The following values are all machine-learning estimates of the named functional's results, rather than calculations or measurements. Some random noise has been added.

Result for the Hf interstitial at an interface site in the ErSb/Si(110) stack (remark: an idealized interface), ML-estimated r2SCAN meta-GGA level, interfacial segregation energy (energy at the preferred interface site, taking the semiconductor interior as zero): about -3.15 eV.
Note on an interface between Na and SiGe(100) containing one Sc atom in an interstitial position (remark: an idealized interface): best-site segregation energy (interface minus semiconductor interior) with ML-estimated r2SCAN meta-GGA is -1.87 eV.
For a substitutional S atom sitting between the Nb3Au2 film and the SiGe(110) surface (remark: an idealized interface), the ML-estimated r2SCAN meta-GGA segregation energy (negative when the best interface site is more stable than a site inside the semiconductor) is about -3.9 eV.
For PtGe on Si(100) with the N_i defect at the interface (remark: an idealized interface), the ML-estimated r2SCAN meta-GGA segregation energy (best interface site versus semiconductor bulk, negative values favour pile-up) is -2.1 eV.
Our ML-estimated r2SCAN meta-GGA estimate of the best-site segregation energy (interface minus semiconductor interior) for the Ta5Si3 (relaxed from COD 1528331)/SiGe(100) interface with Zn on a host lattice site (remark: an idealized interface) is about -1.2 eV.
The ML-estimated r2SCAN meta-GGA functional places the energy of segregation (dopant at the optimal interface site minus dopant in the semiconductor) for an extra H atom between lattice sites sitting between the a-HfO2 film and the Ge(100) surface (remark: an idealized interface; a learned potential made the glass) at about -1.6 eV.
